Machine-learning estimates for known or invented materials (not simulated directly)

Within ML-r²SCAN+rVV10, cubic Na4HF3 [Pm-3m, cubic] is found to have a lattice contribution to the thermal conductivity at 300 K (directional average, single isotope per element, r2SCAN + BTE) of 6 W/(m K).
The (112) surface of MnCoIn5 [P4/mmm] was studied in ML-DFT (r2SCAN), where its work function φ equals 4.2 eV.
Within ML-r²SCAN+rVV10, the CaF2(110)/ScPO4(100) interface (remark: this method failed a lab check) is found to have a work of separation of 0.9 J/m².
amorphous In65Sn18W17 oxide was studied in ML-r²SCAN with HSE06's shift (remark: a learned potential made the glass; this method failed a lab check), where its estimated Tauc bandgap E_g equals 3.1 eV.